# Values estimated by a neural network for real and hypothetical materials

Formula & Functional & Remark & Formation energy [eV/atom] \\
\hline
amorphous Si90Sc10 oxide & ML-r2SCAN meta-GGA & a learned potential made the glass & -2.97 \\
a-Si$_{0.52}$Sr$_{0.42}$Al$_{0.06}$O$_{1.55}$ & ML-r2SCAN meta-GGA & a learned potential made the glass & -3.14 \\
amorphous Al38Si30Sr16La16 oxide & ML-r2SCAN meta-GGA & a learned potential made the glass & -3.23 \\
a-Si$_{0.46}$Al$_{0.26}$Sc$_{0.19}$Y$_{0.09}$O$_{1.73}$ & ML-r2SCAN meta-GGA & a learned potential made the glass & -3.18 \\